{"compound": "AlTeSe2", "space_group": "Pm", "method": "ML-r²SCAN+rVV10", "estimated derivative of the smallest direct gap with respect to ln V [eV]": 0.53}
{"compound": "TaSnScO6", "space_group": "P42nm", "method": "ML-r²SCAN", "estimated derivative of the smallest direct gap with respect to ln V [eV]": -2.82}
{"compound": "PtZr7O16", "space_group": "P1", "method": "ML-r²SCAN", "estimated derivative of the smallest direct gap with respect to ln V [eV]": -2.30}
{"compound": "BiAsTeSe2", "space_group": "R3m", "method": "ML-r²SCAN+rVV10", "estimated derivative of the smallest direct gap with respect to ln V [eV]": 4.28}
{"compound": "Y2AlGaF12", "space_group": "C2", "method": "ML-r²SCAN", "estimated derivative of the smallest direct gap with respect to ln V [eV]": -5.29}
{"compound": "Cr2PbNa2O8", "space_group": "R-3m", "method": "ML-r²SCAN", "estimated derivative of the smallest direct gap with respect to ln V [eV]": 0.89}
{"compound": "C7H14ClNS2Sr", "space_group": "P-1", "method": "ML-r²SCAN+rVV10", "estimated derivative of the smallest direct gap with respect to ln V [eV]": -0.21}
{"compound": "Mo4InTe4Se4", "space_group": "F-43m", "method": "ML-r²SCAN", "estimated derivative of the smallest direct gap with respect to ln V [eV]": 0.70}
{"compound": "ZnNiPdO4", "space_group": "Imma", "method": "ML-r²SCAN+U", "estimated derivative of the smallest direct gap with respect to ln V [eV]": 0.50}
{"compound": "PbLi2Si4O10", "space_group": "Cmc21", "method": "ML-r²SCAN+U", "estimated derivative of the smallest direct gap with respect to ln V [eV]": -1.06}
{"compound": "La3AlS6", "space_group": "Cmc21", "method": "ML-r²SCAN", "estimated derivative of the smallest direct gap with respect to ln V [eV]": 1.16}
{"compound": "BaSn4S5", "space_group": "Immm", "method": "ML-r²SCAN+rVV10", "estimated derivative of the smallest direct gap with respect to ln V [eV]": 3.19}
{"compound": "Pb12Lu2Er4O21", "space_group": "P-1", "method": "ML-r²SCAN", "remark": "4f levels left out", "estimated derivative of the smallest direct gap with respect to ln V [eV]": 2.57}
{"compound": "Cr2Ni3O6", "space_group": "C2/m", "method": "ML-r²SCAN+U", "estimated derivative of the smallest direct gap with respect to ln V [eV]": -0.24}
{"compound": "Li2CsBN2", "space_group": "I4/mmm", "method": "ML-r²SCAN", "estimated derivative of the smallest direct gap with respect to ln V [eV]": -3.94}
{"compound": "Bi7Li3O12", "space_group": "P-1", "method": "ML-r²SCAN", "estimated derivative of the smallest direct gap with respect to ln V [eV]": 1.60}
{"compound": "Sc3O4", "space_group": "C2/m", "method": "ML-r²SCAN", "estimated derivative of the smallest direct gap with respect to ln V [eV]": 1.48}
{"compound": "SnGa2BaS6", "space_group": "P1", "method": "ML-r²SCAN", "estimated derivative of the smallest direct gap with respect to ln V [eV]": 0.28}
{"compound": "Cd8Te3I3O12", "space_group": "I212121", "method": "ML-r²SCAN+rVV10", "estimated derivative of the smallest direct gap with respect to ln V [eV]": 0.35}
{"compound": "SnPr2BaS5", "space_group": "I4/mcm", "method": "ML-r²SCAN", "remark": "4f levels left out", "estimated derivative of the smallest direct gap with respect to ln V [eV]": 2.59}
{"compound": "CsTmSiSe4", "space_group": "P212121", "method": "ML-r²SCAN+rVV10", "remark": "4f levels left out", "estimated derivative of the smallest direct gap with respect to ln V [eV]": 0.86}
{"compound": "Nd2O6S", "space_group": "C2/c", "method": "ML-r²SCAN+rVV10", "remark": "4f levels left out", "estimated derivative of the smallest direct gap with respect to ln V [eV]": -1.54}
{"compound": "NbGdBa2O6", "space_group": "P21/c", "method": "ML-r²SCAN", "estimated derivative of the smallest direct gap with respect to ln V [eV]": -1.46}
{"compound": "Ga4GeS7", "space_group": "Pmn21", "method": "ML-r²SCAN", "estimated derivative of the smallest direct gap with respect to ln V [eV]": -0.54}
{"compound": "Rh2Sr6O11", "space_group": "P1", "method": "ML-r²SCAN", "estimated derivative of the smallest direct gap with respect to ln V [eV]": 0.53}
{"compound": "NbPr2LiO6", "space_group": "Cmcm", "method": "ML-r²SCAN", "remark": "4f levels left out", "estimated derivative of the smallest direct gap with respect to ln V [eV]": -0.18}
{"compound": "ordered Cd0.25Zn0.75Te", "space_group": "P-4m2", "method": "ML-r²SCAN+rVV10", "estimated derivative of the smallest direct gap with respect to ln V [eV]": -3.90}
{"compound": "Mo2AgYO8", "space_group": "C2/m", "method": "ML-r²SCAN+U", "estimated derivative of the smallest direct gap with respect to ln V [eV]": 2.54}
{"compound": "C16H8S4Te4", "space_group": "P-1", "method": "ML-r²SCAN+rVV10", "estimated derivative of the smallest direct gap with respect to ln V [eV]": 1.31}
{"compound": "Sr2AlCrTe5", "space_group": "P21/c", "method": "ML-r²SCAN+rVV10", "estimated derivative of the smallest direct gap with respect to ln V [eV]": -0.27}
{"compound": "CuCa2F6", "space_group": "Cmce", "method": "ML-r²SCAN", "estimated derivative of the smallest direct gap with respect to ln V [eV]": 0.03}